Machine-learning estimates, not calculations

With ML-r2SCAN+rVV10, we obtain for orthorhombic Pd3B (001) on top of cubic FeSi (110) (remark: this method failed a lab check: work of separation) a work of interfacial separation of 3.54 J/m2. Calculations on I41/a CaMoO4(001) on P-3m1 Rb2PtC2(10-10) with ML-r2SCAN+rVV10 yield a work of interfacial separation of 0.48 J/m2. Calculations on rhombohedral Ba3W2O9 (11-20) on top of tetragonal SnO2 (101) with ML-r2SCAN+rVV10 yield a work of interfacial separation of 0.94 J/m2. With ML-r2SCAN+rVV10, we obtain for α-Ti3AlC2 (0001) on top of SiC (110) (F-43m) (remark: this method failed a lab check: work of separation) a work of interfacial separation of 4.53 J/m2. With ML-r2SCAN+rVV10, we obtain for Fd-3m ZrMo2(110) on Fm-3m ScB12(100) a work of interfacial separation of 5.11 J/m2. Calculations on L21 Co2MnAl (111) on top of trigonal SrZn2P2 (0001) with ML-r2SCAN+rVV10 (remark: this method failed a lab check: work of separation) yield a work of interfacial separation of 2.96 J/m2. With ML-r2SCAN+rVV10, we obtain for AlB2-type YSi2 (11-20) on top of orthorhombic RuB2 (110) a work of interfacial separation of 2.38 J/m2. With ML-r2SCAN+rVV10, we obtain for CsCl-type SmRh (111) on top of B2 HoRh (100) a work of interfacial separation of 3.84 J/m2. With ML-r2SCAN+rVV10, we obtain for cubic TaN (100) on top of cubic ThN (111) a work of interfacial separation of 2.71 J/m2. Calculations on hexagonal MnBi (10-10) on top of tetragonal Ba2ZnN2 (110) with ML-r2SCAN+rVV10 (remark: this method failed a lab check: work of separation) yield a work of interfacial separation of 0.8 J/m2. Calculations on Td-TaIrTe4 (001) on top of tetragonal CuInSe2 (101) with ML-r2SCAN+rVV10 (remark: this method failed a lab check: work of separation) yield a work of interfacial separation of 0.32 J/m2. With ML-r2SCAN+rVV10, we obtain for anti-ThCr2Si2-type La2BiO2 (101) on top of orthorhombic CuTe (001) a work of interfacial separation of 0.75 J/m2.